A fitted model's guesses (not simulated directly).

triclinic NdCrO4Br (P-1), Cr-on-Nd antisite defect, in the growth that favours it most by ML-r²SCAN with HSE06 band edges (remark: further charges may be stable) -> energy of defect formation with the Fermi level at the gap centre 2.46 eV
hexagonal RaBe3O4 (P-62c), Ra-on-Be antisite defect, in the growth that favours it most by ML-r²SCAN with HSE06 band edges (remark: further charges may be stable) -> energy of defect formation with the Fermi level at the gap centre 3.94 eV
tetragonal Ba2GeSb4S10 (P42/mbc), Te incorporated on the S sublattice, in the growth that favours it most by ML-r²SCAN+rVV10 with HSE06 band edges (remark: further charges may be stable) -> energy of defect formation with the Fermi level at the gap centre 0.32 eV
orthorhombic CdZnSb2 (Pca21), Sb-on-Zn antisite defect, in the growth that favours it most by ML-r²SCAN with HSE06 band edges (remark: further charges may be stable) -> energy of defect formation with the Fermi level at the gap centre 1.22 eV
orthorhombic Rb2Li14Sn3O14 (Immm), Cl incorporated on the O sublattice, in the growth that favours it most by ML-r²SCAN with HSE06 band edges (remark: further charges may be stable) -> energy of defect formation with the Fermi level at the gap centre 1.50 eV
rhombohedral IrF3 (R-3c), C incorporated on the F sublattice, in the growth that favours it most by ML-r²SCAN with HSE06 band edges (remark: further charges may be stable) -> energy of defect formation with the Fermi level at the gap centre 2.57 eV
monoclinic HfZrO4 (P21), Sc incorporated on the Zr sublattice, in the growth that favours it most by ML-r²SCAN with HSE06 band edges (remark: further charges may be stable) -> energy of defect formation with the Fermi level at the gap centre -0.31 eV
monoclinic BiSbSe3 (P21/c), Bi interstitial, in the growth that favours it most by ML-r²SCAN+rVV10 with HSE06 band edges (remark: further charges may be stable) -> energy of defect formation with the Fermi level at the gap centre 1.16 eV
cubic Na3SbO3 (I-43m), Zn incorporated on the Sb sublattice, in the growth that favours it most by ML-r²SCAN with HSE06 band edges (remark: further charges may be stable) -> energy of defect formation with the Fermi level at the gap centre 1.57 eV
orthorhombic LaInO3 (Pnma), La-on-In antisite defect, in the growth that favours it most by ML-r²SCAN with HSE06 band edges (remark: further charges may be stable) -> energy of defect formation with the Fermi level at the gap centre 1.19 eV
monoclinic SrSiN2 (P21/c), vanadium incorporated on the Si sublattice by an ML model of the study of a defect (r²SCAN, against HSE06's band edges, with one trapped carrier's self-interaction removed) (remark: further charges may be stable) -> E_form (mid-gap Fermi level, growth conditions favoring the defect) 1.02 eV
tetragonal Cu3NbTe4 (P-42m), Zn incorporated on the Nb sublattice by an ML model of the study of a defect (r²SCAN, against HSE06's band edges) (remark: further charges may be stable) -> E_form (mid-gap Fermi level, growth conditions favoring the defect) 1.06 eV
cubic In3GaP4 (P-43m), H in an interstitial position by an ML model of the study of a defect (r²SCAN, against HSE06's band edges, with one trapped carrier's self-interaction removed) (remark: further charges may be stable) -> E_form (mid-gap Fermi level, growth conditions favoring the defect) 1.60 eV
monoclinic Mg3Se2S (Cc), Fe incorporated on the Mg sublattice, in the growth that favours it most by ML-r²SCAN+rVV10 with HSE06 band edges (remark: further charges may be stable) -> energy of defect formation with the Fermi level at the gap centre 0.42 eV
monoclinic HoMoO4Br (C2/m), vacant Ho site, in the growth that favours it most by ML-r²SCAN with HSE06 band edges (remark: further charges may be stable) -> energy of defect formation with the Fermi level at the gap centre 4.21 eV
Ca3BiAs (Pmmn), C on As's site by an ML model of the study of a defect (r²SCAN+rVV10, against HSE06's band edges) (remark: further charges may be stable) -> E_form (mid-gap Fermi level, growth conditions favoring the defect) 2.57 eV